Estimates, from a fitted model

Columns: ML-estimated formation energy [eV per atom]; ML-estimated bulk modulus [GPa]
Al1 Lu5 O9, -3.81 167
Au1 Br5 Cs2, -1.16 11.8
Br5 Cr1 Cu1, -0.75 15.0
PtC, 0.29 234
Pd3 Sc5, -0.77 101
Cu1 Si2, 0.00 112
Sr3GeF8, -3.70 67
F24 Ni3 Rb2 Sn4, -2.62 30.4
TlHF2 (R-3m), -1.70 20.8
Al1 Co2 Pt1, -0.47 225
BaTi2FeO6, -3.00 131
BiSe0.13S0.87I, -0.40 23.8
Er5 S7, -2.34 83
CaCrS4, -1.10 47.6
Ce1 Dy1 O3, -3.88 144
Br6 Rb2 Re1, -1.23 14.8